PdGa4Sb2 (P4/mmm) was studied in ML-r²SCAN, where its unscreened plasma frequency equals 5.08 eV.